Learned estimates of DFT results for known or invented materials:

amorphous germanium-silicon-tellurium (27 at.% Ge, 16 at.% Si and 57 at.% Te)
functional: ML-r2SCAN+D3
remark: a learned potential made the glass
predicted bandgap without tail states: 1.08 eV

BiNbO4 (P21/c), Nb on Bi's site
functional: ML-HSE06
remark: further charges may be stable
E(1+/0) - E_VBM: 3.27 eV

Li8Si7Ag8GeS24 (I4/mcm)
functional: ML-r2SCAN and r2SCAN+rVV10
εs: 8.5

TlBiTe2 (01-12)/Si (110), lattice match 3
functional: ML-r2SCAN+rVV10 with HSE06 band edges
valence band offset ΔEv (positive if lower in Si): 0.07 eV

Cs5Ba4Nb4O16 (Cmmm)
functional: ML-r2SCAN+rVV10
shear modulus μ: 22.1 GPa

amorphous Mg-Si-Al-O (cation ratio Mg:Si:Al = 47:36:17)
functional: ML-r2SCAN+rVV10
remark: a learned potential made the glass
formation energy: -3.03 eV/atom

amorphous Ta-Si-Ti-O (cation ratio Ta:Si:Ti = 72:22:6)
functional: ML-r2SCAN
remark: a learned potential made the glass
static k value: 14.1

MoNSeO7 (P21/c)
functional: ML-HSE06
predicted VBM–CBM gap: 3.85 eV